ML-r2SCAN+rVV10 gives Tl(0001) on Al2SiO5(101) (andalusite structure) (remark: this method failed a lab check) an interfacial cleavage energy of 0.39 J/m². ML-r2SCAN+rVV10 predicts that the (301) facet of LiZn₂Al in I4/mmm, No. 139 has an E_vac − E_F of 3.91 eV. ML-r2SCAN+rVV10 with HSE06 band edges gives an Ag dopant on a Bi site (Ag_Bi) in Bi₂Se₃ in C2/m, No. 12 (remark: further charges may be stable) an acceptor ionization energy (0/−1) of 0.20 eV. ML-DD-RSH-CAM gives a Ca dopant on a K site (Ca_K) in KHF₂ in I4/mcm, No. 140 (remark: further charges may be stable) an acceptor ionization energy (0/−1) of 9.34 eV. ML-r²SCAN predicts that amorphous 39.3Y₂O₃–39.3P₂O₅–21.4SiO₂ (mol%) (remark: a learned potential made the glass) has a static dielectric constant of 9.2. an ML model of a dielectric-dependent hybrid with spin–orbit coupling predicts that a KTaO₃/LaSc₀.₅Lu₀.₅O₃ heterostructure, coherently strained to (001)-oriented Sr₀.₅Pb₀.₅ZrO₃ (remark: this method failed a lab check) has a conduction band offset ΔE_c (positive if lower in KTaO₃) of 2.88 eV. ML-r²SCAN gives Sc₄Ru₃Si in P4/mmm, No. 123 a resistivity ρ at 300 K of 12.0 μΩ-cm. ML-HSE06 gives amorphous 55Y₂O₃–45La₂O₃ (mol%) (remark: a learned potential made the glass) an estimated band gap including tail states of 4.70 eV. ML-r²SCAN predicts that the (100) facet of La₇FeNiPt₃Rh₅ in Cmcm, No. 63 has an E_vac − E_F of 2.87 eV. ML-r2SCAN+rVV10 predicts that K₄Rb₈Tl₃Br₁₅ in C2/c, No. 15 has an effective mass of holes of 7.2 m0. ML-r2SCAN+rVV10 gives Mg₃BeB₁₆ in Pm, No. 6 a formation energy of -0.09 eV atom⁻¹. ML-r²SCAN predicts that KSn₂(PO₄)₃ in R3̄, No. 148 (evaluated at temperature T = 300 K) has a phonon thermal conductivity of the isotopically pure crystal of 1.77 W/(m·K).